Estimated by a model fitted to DFT

Pnma SrY2O4(100) on R-3m RbDyS2(0001) by surrogate r²SCAN+rVV10 => work of separation 0.66 J/m²
Cmcm ZrSi(010) on Pnnm RuAs2(101) by surrogate r²SCAN+rVV10 (remark: this method failed a lab check: work of separation) => work of separation 2.61 J/m²